## Y10Ge3Sb3 (P-62m)
ML-r2SCAN results
elastic tensor component C12: 49 GPa

## Sr3Zn7Sb7P (Ima2)
ML-r²SCAN+rVV10 results
K/G: 1.99

## SrZn₂In₃ (P2₁)
ML-r2SCAN results
Im ε_inter at ħω = 2 eV: 28.5

## PbMgF4 (Cmc21)
ML-r²SCAN + spin-orbit coupling results
spin-splitting parameter α of the conduction band: 0.2330 eV Å